Calculated results with some random noise added

When the N_O–S_O center in baddeleyite-type HfO2 is calculated with approximate HSE (remark: a level of N_O–S_O may be missing), the trap level Et − Ev (+1/-1) is 2.56 eV.

When the N_i–N_i center in 4H-CSi is calculated with approximate HSE, the trap level Et − Ev (0/-2) is 2.76 eV.